Machine-learning estimates, not calculations

Q: What does estimated r2SCAN+rVV10 give for tetragonal zinc fluoride (101)/trigonal tellurium(10-10)?
A: The W_sep is 0.3 J/m².

Task: estimate the estimated r2SCAN+rVV10 result for tetragonal titanium trialuminide (001)/cubic PtSn2(110).
Answer: W_sep 2.3 J/m²

Task: estimate the estimated r2SCAN+rVV10 result for tetragonal niobium arsenide (001)/cubic BaMoO3(100).
Answer: W_sep 2.9 J/m²

Q: What does estimated r2SCAN+rVV10 give for P4/nmm Ba2OTe(001) on Fm-3m KCl(100)?
A: The W_sep is 0.2 J/m².

Q: What does estimated r2SCAN+rVV10 give for tetragonal Nb4O5(101)/orthorhombic iridium monosilicide (101)?
A: The W_sep is 2.7 J/m².

Q: What does estimated r2SCAN+rVV10 give for monoclinic Pt3Si(11-1)/orthorhombic yttrium scandate (110) (remark: this method failed a lab check: work of separation)?
A: The W_sep is 2 J/m².

Task: estimate the estimated r2SCAN+rVV10 result for cubic ZrRh3(100)/tetragonal Zr5Te4(110).
Answer: W_sep 2.6 J/m²

Task: estimate the estimated r2SCAN+rVV10 result for cubic magnesium indium sulfide (100)/rhombohedral KLaO2(10-14).
Answer: W_sep 0.7 J/m²

Task: estimate the estimated r2SCAN+rVV10 result for orthorhombic germanium monosulfide (100)/tetragonal potassium azide (001).
Answer: W_sep 0.2 J/m²

Task: estimate the estimated r2SCAN+rVV10 result for tetragonal titanium trialuminide (001)/tetragonal CuBSe2(101) (remark: this method failed a lab check: work of separation).
Answer: W_sep 2.1 J/m²

Q: What does estimated r2SCAN+rVV10 give for cubic niobium-germanium(100)/orthorhombic diniobium carbide (100)?
A: The W_sep is 5.2 J/m².

Q: What does estimated r2SCAN+rVV10 give for cubic nickel(110)/monoclinic CuAl(11-2)?
A: The W_sep is 4.3 J/m².

Q: What does estimated r2SCAN+rVV10 give for cubic tetrairon nitride (100)/cubic rubidium fluoride (100) (remark: this method failed a lab check: work of separation)?
A: The W_sep is 0.8 J/m².

Q: What does estimated r2SCAN+rVV10 give for the rhenium(0001)/SrO-terminated cubic perovskite-structured strontium titanate (001) interface (remark: this method failed a lab check: a work of adhesion's change between two substrates)?
A: The W_sep is 0.8 J/m².

Q: What does estimated r2SCAN+rVV10 give for monoclinic Pt3Si(10-1)/cubic copper tantalum sulfide (110) (remark: this method failed a lab check: work of separation)?
A: The W_sep is 1.2 J/m².

Task: estimate the estimated r2SCAN+rVV10 result for cubic Ti3AlN(100)/trigonal BaMg2Sb2(0001) (remark: this method failed a lab check: work of separation).
Answer: W_sep 1.5 J/m²

Task: estimate the estimated r2SCAN+rVV10 result for the titanium(0001)/δ-MoN-structured molybdenum mononitride (0001) interface (remark: this method has passed no lab check, and failed one on pairs that react).
Answer: W_sep 5.9 J/m²

Task: estimate the estimated r2SCAN+rVV10 result for monoclinic magnesium tungstate (010)/cubic ErAuSn(110).
Answer: W_sep 1.1 J/m²

Task: estimate the estimated r2SCAN+rVV10 result for I41md NbP(001) on Fm-3m Cu(110).
Answer: W_sep 3.8 J/m²

Task: estimate the estimated r2SCAN+rVV10 result for cubic ZrRh3(100)/hexagonal niobium nitride (10-10).
Answer: W_sep 3.4 J/m²

Task: estimate the estimated r2SCAN+rVV10 result for rhombohedral RbLuS2(0001)/orthorhombic Cs2P3(111).
Answer: W_sep 0.3 J/m²

Task: estimate the estimated r2SCAN+rVV10 result for tetragonal gold(I) bromide (001)/orthorhombic scandium(III) sulfide (001).
Answer: W_sep 0.3 J/m²

Q: What does estimated r2SCAN+rVV10 give for hexagonal vanadium phosphide (10-10)/trigonal hafnium disulfide (0001) (remark: this method failed a lab check: work of separation)?
A: The W_sep is 0.3 J/m².

Q: What does estimated r2SCAN+rVV10 give for cubic palladium diantimonide (110)/rhombohedral CuRhO2(10-14) (remark: this method failed a lab check: work of separation)?
A: The W_sep is 1.9 J/m².